Estimates, from a fitted model

compound | ML-estimated Debye temperature θ_D [K]
SmWZr 188
Pd3RhRu3Sb14 265
GeNi2Sr 273
CaOs4As12 350
Pd0.95S0.05 260
SbZr 300
Li3Ni2O6P 605
In4Ir 211
Fe2PtSn (space group I-4m2, #119) 249
Tb0.94Tm0.06 172
GeIrTb 298
Cl3FeNO3Rb 185
La0.8Er0.2Os4Sb12 266
F13Ge 182
MnSiTa 419
As7Co12Zr2 386
As2MgSr2 269
CLiNb2 423
AlGeTe2 198
CuFeZn 338
BPt3Tb 275
LaOsSi3 378
Ta4Pd3Se16 187
tantalum pentaiodide 99.3